Estimated by a model fitted to DFT

TaN(10-10) [P-6m2]/tetragonal CuGaSe<sub>2</sub>(103) interface by ML-r2SCAN+rVV10 (remark: this method failed a lab check: work of separation) -> W<sub>sep</sub> 0.56 J m-2
CrB-type NiB(111)/monoclinic TaTe<sub>2</sub>(20-1) interface by ML-r2SCAN+rVV10 -> W<sub>sep</sub> 0.7 J m-2
CrB-type NiB(010)/wurtz-stannite Cu<sub>2</sub>MgSiS<sub>4</sub>(010) interface by ML-r2SCAN+rVV10 (remark: this method failed a lab check: work of separation) -> W<sub>sep</sub> 1.1 J m-2
interface between Pt(001) and Nb-terminated NbB<sub>2</sub>(0001) by ML-r2SCAN+rVV10 (remark: this method has passed no lab check, and failed one on pairs that react) -> W<sub>sep</sub> 6.86 J m-2
tetragonal Pt<sub>3</sub>Ge(101)/tetragonal LaCuOS(001) interface by ML-r2SCAN+rVV10 (remark: this method failed a lab check: work of separation) -> W<sub>sep</sub> 1.95 J m-2
cubic LaSn<sub>3</sub>(110)/cubic V<sub>3</sub>Sb(100) interface by ML-r2SCAN+rVV10 -> W<sub>sep</sub> 2.36 J m-2
oP<sub>10</sub>-CrB<sub>4</sub>(101)/monoclinic Pd<sub>7</sub>Se<sub>2</sub>(001) interface by ML-r2SCAN+rVV10 -> W<sub>sep</sub> 2.81 J m-2
CrB-type NiB(111)/orthorhombic Nb<sub>5</sub>B<sub>6</sub>(010) interface by ML-r2SCAN+rVV10 -> W<sub>sep</sub> 4.52 J m-2
rhombohedral MgCN<sub>2</sub>(01-12)/rhombohedral TlErS<sub>2</sub>(0001) interface by ML-r2SCAN+rVV10 -> W<sub>sep</sub> 0.2 J m-2
tetragonal Ni<sub>3</sub>P(100)/bcc Na(110) interface by ML-r2SCAN+rVV10 -> W<sub>sep</sub> 1.55 J m-2
rhombohedral Sb<sub>2</sub>TeSe<sub>2</sub>(0001)/wurtz-stannite Cu<sub>2</sub>ZnSiS<sub>4</sub>(010) interface by ML-r2SCAN+rVV10 -> W<sub>sep</sub> 0.3 J m-2
cubic Ca(100)/monoclinic HfO<sub>2</sub>(111) interface by ML-r2SCAN+rVV10 (remark: this method failed a lab check: work of separation) -> W<sub>sep</sub> 1.13 J m-2
interface between Y(0001) and Sr-terminated SrMoO<sub>3</sub>(001) by ML-r2SCAN+rVV10 (remark: this method has passed no lab check, and failed one on pairs that react) -> W<sub>sep</sub> 1.68 J m-2
monoclinic TaAs<sub>2</sub>(20-1)/rhombohedral RbLaO<sub>2</sub>(10-14) interface by ML-r2SCAN+rVV10 (remark: this method failed a lab check: work of separation) -> W<sub>sep</sub> 0.69 J m-2
B20 PdGa(100)/trirutile ZnSb<sub>2</sub>O<sub>6</sub>(100) interface by ML-r2SCAN+rVV10 (remark: this method failed a lab check: work of separation) -> W<sub>sep</sub> 1.57 J m-2
hexagonal MnAs(10-11)/tetragonal TiAlN<sub>2</sub>(001) [rock salt (100)] interface by ML-r2SCAN+rVV10 -> W<sub>sep</sub> 1.8 J m-2
P63/mmc MnAs(10-10) on P-3m1 Ta2C(01-11) by ML-r2SCAN+rVV10 -> W<sub>sep</sub> 2.57 J m-2
P4/mbm YB4(100) on Fm-3m Li2Se(111) by ML-r2SCAN+rVV10 (remark: this method failed a lab check: work of separation) -> W<sub>sep</sub> 1.09 J m-2
Pnma MoGe2(100) on R-3 NiTiO3(0001) by ML-r2SCAN+rVV10 (remark: this method failed a lab check: work of separation) -> W<sub>sep</sub> 1.21 J m-2
trigonal BaMg<sub>2</sub>P<sub>2</sub>(0001)/zinc-blende ZnTe(111)B interface by ML-r2SCAN+rVV10 -> W<sub>sep</sub> 0.87 J m-2
body-centered tetragonal In(001)/monoclinic ZrO<sub>2</sub>(110) interface by ML-r2SCAN+rVV10 (remark: this method failed a lab check: work of separation) -> W<sub>sep</sub> 0.74 J m-2
Ti(0001) on MgTiO3(0001) (ilmenite structure) by ML-r2SCAN+rVV10 (remark: this method failed a lab check: a work of adhesion's change between two substrates) -> W<sub>sep</sub> 2.53 J m-2
orthorhombic Ru<sub>5</sub>Si<sub>3</sub>(110)/L12 HfIr<sub>3</sub>(100) interface by ML-r2SCAN+rVV10 -> W<sub>sep</sub> 5 J m-2
orthorhombic Hf<sub>3</sub>AlN(001)/tetragonal TiAl(001) interface by ML-r2SCAN+rVV10 -> W<sub>sep</sub> 4.09 J m-2